{"compound": "BaCaZnAs2", "space_group": "Cmc21", "method": "ML-r2SCAN+rVV10 and r2SCAN", "effective LO phonon energy ħω_LO [meV]": 24}
{"compound": "K4(OH)3Cl", "space_group": "P2_1/m", "method": "ML-r²SCAN", "effective LO phonon energy ħω_LO [meV]": 36}